Crystal; Space group; Case; Functional; Remark; Result
NiB contact on AlGaN2(10-10); -; -; ML-r2SCAN with HSE06 band edges; this method failed a lab check; hole barrier 2.4 eV
tetragonal BaMgBiF; P4/nmm; Nd atom occupying a Ba lattice site, growth conditions giving the lowest defect formation energy; ML-r2SCAN+rVV10 with HSE06 band edges; further charges may be stable; formation energy with Fermi level at valence band top (charge 0) 1.1 eV
rhombohedral Sc3In3YSe8; R-3m; -; ML-r2SCAN+rVV10; -; Debye temperature 263 K
Cmcm InBr(010) on P-6m2 WC(10-10); -; -; ML-r2SCAN+rVV10; -; shortest distance across 2.7 Å